| Formula | Symmetry | Method | Reflectance at a wavelength of 550 nm [%] |
|---|---|---|---|
| Au4Al4ScLaSr2 | No. 216 | ML-r2SCAN | 54.8 |
| Ga4Hf3 | No. 139 | ML-r2SCAN | 48.2 |
| Ti3HfAl2N2 | P3m1 | ML-r2SCAN | 49.5 |
| U9Ga2Sn3Ir6 | Pmm2 | ML-r2SCAN | 53.2 |